ML estimates for possibly hypothetical materials (not simulated directly)

## orthorhombic AgKS3U [#63]
ML-r²SCAN+rVV10 shifted to the HSE06 gap results
direct absorption edge (α = 1 μm⁻¹): 2.52 eV

## orthorhombic Se6SrTl2 [#64]
ML-r²SCAN+rVV10 shifted to the HSE06 gap results
direct absorption edge (α = 1 μm⁻¹): 1.42 eV

## rhombohedral AlBa2O6W [#166]
ML-r²SCAN+U shifted to the HSE06 gap results
direct absorption edge (α = 1 μm⁻¹): 1.66 eV

## rhombohedral Ag3BiSe3 [#161]
ML-r²SCAN+rVV10 shifted to the HSE06 gap results
direct absorption edge (α = 1 μm⁻¹): 1.86 eV